interface of In0.125Ga0.875As0.625Sb0.375 with In0.625Ga0.375As0.4375P0.5625 on InP(110) / ML-HSE06 + SOC (remark: this method failed a lab check) / valence band lineup (In0.125Ga0.875As0.625Sb0.375 measured from In0.625Ga0.375As0.4375P0.5625) 0.53 eV
interface of InAsP (56.25% P) with In0.25Al0.75As0.25Sb0.75 on InAs0.3125P0.6875(110) / ML-HSE06 + SOC (remark: this method failed a lab check) / valence band lineup (InAs0.4375P0.5625 measured from In0.25Al0.75As0.25Sb0.75) -0.61 eV